Neural-network predictions (not simulated directly)

[ML-HSE06 + SOC] In0.9375Ga0.0625As0.9375Sb0.0625/AlSb heterojunction on a (001) GaSb substrate: estimated Eg(In0.9375Ga0.0625As0.9375Sb0.0625) = 0.174 eV
[ML-DFT (r2SCAN)] Cu1 La2 P3 Rh4 (space group P-42m, tetragonal): single-crystal elastic constant C13 = 129 GPa